## a-SiPTiOx (Si:P:Ti = 47:31:22)
ML-r2SCAN+rVV10 results
remark: a learned potential made the glass
mass density (ρ): 2.57 g/cm^3

## amorphous Ti63In31Al6 oxide
ML-r2SCAN+rVV10 results
remark: a learned potential made the glass
mass density (ρ): 4.82 g/cm^3

## amorphous B54Si32Sr14 oxide
ML-r2SCAN+rVV10 results
remark: a learned potential made the glass
mass density (ρ): 2.51 g/cm^3

## a-B-Al-O-N (cation ratio B:Al = 57:43, N/(N+O) = 0.28)
ML-r2SCAN+rVV10 results
remark: a learned potential made the glass
mass density (ρ): 2.50 g/cm^3

## a-InSnGeOx (In:Sn:Ge = 68:25:7)
ML-r2SCAN+rVV10 results
remark: a learned potential made the glass
mass density (ρ): 6.66 g/cm^3

## a-SnAlGaInOx (Sn:Al:Ga:In = 29:26:23:22)
ML-r2SCAN+rVV10 results
remark: a learned potential made the glass
mass density (ρ): 5.65 g/cm^3

## amorphous Fe–Sc–B alloy (79 at.% Fe, 5 at.% Sc and 16 at.% B)
ML-r²SCAN results
remark: a learned potential made the glass
mass density (ρ): 7.04 g/cm^3

## a-Ge–Si–Se (14 at.% Ge, 37 at.% Si and 49 at.% Se)
ML-r2SCAN+rVV10 results
remark: a learned potential made the glass
mass density (ρ): 3.61 g/cm^3

## amorphous Co69Ba28Zn3 oxide
ML-r2SCAN+rVV10 results
remark: a learned potential made the glass
mass density (ρ): 5.45 g/cm^3

## a-SiInLiOx (Si:In:Li = 62:25:13)
ML-r2SCAN+rVV10 results
remark: a learned potential made the glass
mass density (ρ): 3.40 g/cm^3

## amorphous Si57Sn43 oxynitride with 30% N
ML-r2SCAN+rVV10 results
remark: a learned potential made the glass
mass density (ρ): 4.37 g/cm^3

## a-La-Si-O-N (cation ratio La:Si = 76:24, N/(N+O) = 0.11)
ML-r2SCAN+rVV10 results
remark: a learned potential made the glass
mass density (ρ): 5.67 g/cm^3

## a-SiSrAlOx (Si:Sr:Al = 51:43:6)
ML-r2SCAN+rVV10 results
remark: a learned potential made the glass
mass density (ρ): 3.47 g/cm^3

## amorphous tin germanium hafnium oxide (Ge/(Sn+Ge+Hf) = 0.21, Hf/(Sn+Ge+Hf) = 0.16)
ML-r2SCAN+rVV10 results
remark: a learned potential made the glass
mass density (ρ): 6.56 g/cm^3

## amorphous Ti67Si22Hf11 oxide
ML-r2SCAN+rVV10 results
remark: a learned potential made the glass
mass density (ρ): 4.14 g/cm^3

## a-Ge–Te–S (20 at.% Ge, 54 at.% Te and 26 at.% S)
ML-r2SCAN+rVV10 results
remark: a learned potential made the glass
mass density (ρ): 4.65 g/cm^3

## a-Ge–As–Te (16 at.% Ge, 46 at.% As and 38 at.% Te)
ML-r2SCAN+rVV10 results
remark: a learned potential made the glass
mass density (ρ): 5.18 g/cm^3

## amorphous Fe56Mo20Nb13Co11
ML-r²SCAN results
remark: a learned potential made the glass
mass density (ρ): 8.57 g/cm^3

## a-Si–Se–S (17 at.% Si, 78 at.% Se and 5 at.% S)
ML-r2SCAN+rVV10 results
remark: a learned potential made the glass
mass density (ρ): 3.67 g/cm^3

## amorphous Sc41Cu24Ga20Si15 oxide
ML-r2SCAN+rVV10 results
remark: a learned potential made the glass
mass density (ρ): 4.17 g/cm^3

## a-Al-Si-O-N (cation ratio Al:Si = 65:35, N/(N+O) = 0.28)
ML-r2SCAN+rVV10 results
remark: a learned potential made the glass
mass density (ρ): 2.98 g/cm^3

## a-Fe–P–C (54 at.% Fe, 4 at.% P and 42 at.% C)
ML-r²SCAN results
remark: a learned potential made the glass
mass density (ρ): 6.51 g/cm^3

## amorphous Ti91Al9 oxynitride with 50% N
ML-r2SCAN+rVV10 results
remark: a learned potential made the glass
mass density (ρ): 4.12 g/cm^3

## a-Ge–Si–Te–Se (11 at.% Ge, 21 at.% Si, 40 at.% Te and 28 at.% Se)
ML-r2SCAN+rVV10 results
remark: a learned potential made the glass
mass density (ρ): 4.29 g/cm^3

## a-LaTaHfAlOx (La:Ta:Hf:Al = 51:34:8:7)
ML-r2SCAN+rVV10 results
remark: a learned potential made the glass
mass density (ρ): 7.04 g/cm^3

## a-Cu–Sb–Se (27 at.% Cu, 10 at.% Sb and 63 at.% Se)
ML-r2SCAN+rVV10 results
remark: a learned potential made the glass
mass density (ρ): 5.18 g/cm^3

## a-Ge–Te–S (58 at.% Ge, 17 at.% Te and 25 at.% S)
ML-r2SCAN+rVV10 results
remark: a learned potential made the glass
mass density (ρ): 4.64 g/cm^3

## a-ZrHfSiNbOx (Zr:Hf:Si:Nb = 52:29:11:8)
ML-r2SCAN+rVV10 results
remark: a learned potential made the glass
mass density (ρ): 6.23 g/cm^3

## amorphous Ba–Ge–Sb alloy (66 at.% Ba, 8 at.% Ge and 26 at.% Sb)
ML-r2SCAN+rVV10 results
remark: a learned potential made the glass
mass density (ρ): 5.02 g/cm^3

## amorphous Mn–Ni–Mo alloy (78 at.% Mn, 15 at.% Ni and 7 at.% Mo)
ML-r²SCAN results
remark: a learned potential made the glass
mass density (ρ): 6.87 g/cm^3

## amorphous gallium tantalum magnesium oxide (Ta/(Ga+Ta+Mg) = 0.08, Mg/(Ga+Ta+Mg) = 0.07)
ML-r2SCAN+rVV10 results
remark: a learned potential made the glass
mass density (ρ): 5.46 g/cm^3

## a-Sr–Si–Se (12 at.% Sr, 36 at.% Si and 52 at.% Se)
ML-r2SCAN+rVV10 results
remark: a learned potential made the glass
mass density (ρ): 3.56 g/cm^3